Estimates from a network trained on simulations for real and hypothetical materials:

compound & space group & case & method & remark & result \\
\hline
La1 Ni4 Zn8 & I4/mmm & - & ML-r2SCAN & - & heat of formation -0.3 eV atom⁻¹ \\
junction between β-(Al$_{x}$Ga$_{1-x}$)$_{2}$O$_{3}$ (x = 0.375) and β-Al$_{0.75}$In$_{0.5}$Ga$_{0.75}$O$_{3}$, (001) orientation, at the in-plane lattice constant of β-Al$_{0.5}$Ga$_{1.5}$O$_{3}$ & - & - & an ML model of a dielectric-dependent hybrid + spin-orbit coupling & this method failed a lab check & conduction band offset (β-Al$_{0.75}$In$_{0.5}$Ga$_{0.75}$O$_{3}$ relative to β-Al$_{0.75}$Ga$_{1.25}$O$_{3}$) -0.7 eV \\
Bi1 Cl3 F2 K2 & P2$_{1}$2$_{1}$2$_{1}$ & - & ML-r2SCAN & - & electron band mass 2.4 m_e \\
Ca2 O7 Si2 Zn1 & P$\bar{4}$2$_{1}$m & - & ML-r²SCAN+rVV10 & - & hole eff. mass 3 m_e \\
Hf24 O64 Os1 Ti7 & Cm & 300 K & ML-r2SCAN & - & isotope-pure lattice thermal conductivity (LTC) 4 W m-1 K-1 \\
Ni3Zn5O8 & Pmn21 & temperature: 300 & ML-r2SCAN & - & isotropic average of the lattice thermal conductivity tensor at 300 K without isotopic disorder (phonon Boltzmann equation, r2SCAN meta-GGA) 27 W m-1 K-1 \\
rhodium & - & Ge as a dilute alloying solute & ML-r2SCAN & - & heat of solution with respect to the pure elemental solute -0.8 eV \\
hexagonal CaTa$_{4}$O$_{11}$ (11$\bar{2}$0) covered by cubic Mg$_{2}$Ge (110) & - & - & ML-r²SCAN+rVV10 with HSE06 band edges & - & valence band offset (Mg$_{2}$Ge relative to CaTa$_{4}$O$_{11}$) 4.2 eV \\
As2 K2 O8 Ti1 & P$\bar{3}$ & - & ML-r2SCAN & - & shear modulus G 25 GPa \\
a-Sn$_{0.58}$Sc$_{0.31}$Al$_{0.11}$O$_{x}$ & - & - & ML-r²SCAN+rVV10 & a learned potential made the glass & E 134 GPa \\
CaZr(BO3)2 & R-3 & neutral O vacancy, O-rich & ML-r2SCAN & - & ΔE$_{f}$ 6.8 eV \\
Rb2Se3 & Cmc21 & - & ML-r2SCAN & without LO-TO splitting & ω$_{max}$(Γ) 245 cm-1 \\